# A fitted model's guesses

ML-HSE06+SOC gives the InGaSb (6.25% In)/In₀.₀₆₂₅Al₀.₀₆₂₅Ga₀.₈₇₅As heterojunction grown on GaSb(001) an estimated E_g(In₀.₀₆₂₅Ga₀.₉₃₇₅Sb) of 0.50 eV.
ML-r2SCAN predicts that GaV [P63/mmc] has a mean sound velocity v_m of 3.6 km s⁻¹.
ML-r²SCAN+rVV10 predicts that CuMn₂Na₂SbSe₆ [I-4m2, no. 119] has a R at the reflectance dip of 21 %.
ML-r²SCAN+rVV10 predicts that AgCsSe [Cmcm, no. 63] has a ΔH_f (incl. SOC) of -0.8 eV atom⁻¹.